# Approximate values from a learned model for known or invented materials

| Formula | Symmetry | Method | Electron-phonon resistivity at 300 K [uOhm cm] |
|---|---|---|---|
| SbSc2Se | R-3m, No. 166 | ML-r2SCAN meta-GGA | 30.0 |
| B6Cr2Fe21 | Fm-3m, No. 225 | ML-r2SCAN meta-GGA | 56 |
| BiGe2 | Pm-3m, No. 221 | ML-r2SCAN meta-GGA | 17.6 |
| Eu3OV | Pm-3m, No. 221 | ML-r2SCAN meta-GGA | 62 |
| C4Ta3Zr | Pm-3m, No. 221 | ML-DFT (PBEsol) | 16.4 |
| CrTa12 | R-3m, No. 166 | ML-DFT (PBEsol) | 109 |
| Al9Au4Pd2Si4Sr5 | P2/m, No. 10 | ML-r2SCAN meta-GGA | 32.1 |
| C6Mn4Ta2V | C2/m, No. 12 | ML-r2SCAN meta-GGA | 81 |
| Rh2Si2Th | I4/mmm, No. 139 | ML-r2SCAN meta-GGA | 23.2 |
| CsFe2P4 | Fddd, No. 70 | ML-r2SCAN meta-GGA | 98 |
| Al6Eu3Ni2Pd4Sb3 | I4mm, No. 107 | ML-r2SCAN meta-GGA | 30.9 |
| Hf2C | P-3m1 | ML-DFT (PBEsol) | 26.6 |